The K_{Ba} defect in BaY2Sc2O7 (P42/mnm) was studied in ML-r2SCAN with HSE06 band edges (remark: further charges may be stable), where its (0/−) acceptor level above the valence band equals 0.8 eV.
The Li_{Be} defect in CdBeS2 (Pna21) was studied in ML-r2SCAN with HSE06 band edges (remark: further charges may be stable), where its (0/−) acceptor level above the valence band equals 0.6 eV.
Within ML-HSE, the N_{O} defect in La3AlO6 (Cmc21) (remark: further charges may be stable) is found to have a (0/−) acceptor level above the valence band of 2.4 eV.
The N_{Te} defect in Al2Te5 (C2/c) was studied in ML-r2SCAN+rVV10 with HSE06 band edges (remark: further charges may be stable), where its (0/−) acceptor level above the valence band equals 0.1 eV.
Within ML-HSE, N on O's site in Li4UO5 (I4/m) (remark: further charges may be stable) is found to have a (0/−) acceptor level above the valence band of 1.6 eV.
Within ML-DD-RSH-CAM, the Li_{Mg} defect in low-pressure Mg3BN3 (remark: further charges may be stable) is found to have a (0/−) acceptor level above the valence band of 1.7 eV.
Li on Cu's site in SrLaCuTeS2 (Cmcm) was studied in ML-HSE (remark: further charges may be stable), where its (0/−) acceptor level above the valence band equals 1.5 eV.
The Cr_{Ga} defect in GaAlN2 (P3m1) was studied in ML-HSE (remark: further charges may be stable), where its (0/−) acceptor level above the valence band equals 3.5 eV.
Within ML-r2SCAN+rVV10 with HSE06 band edges, V on Y's site in Y2Se3 (Fddd) (remark: further charges may be stable) is found to have a (0/−) acceptor level above the valence band of 1.3 eV.
O on F's site in Bi2TeF4 (R-3m) was studied in ML-HSE (remark: further charges may be stable), where its (0/−) acceptor level above the valence band equals 0.1 eV.
Within ML-r2SCAN with HSE06 band edges, the Li_{Mg} defect in MgGa2SiN4 (I-42m) (remark: further charges may be stable) is found to have a (0/−) acceptor level above the valence band of 1.1 eV.
Within ML-HSE, P on O's site in TlCd(NO2)3 (R3) (remark: further charges may be stable) is found to have a (0/−) acceptor level above the valence band of 2.3 eV.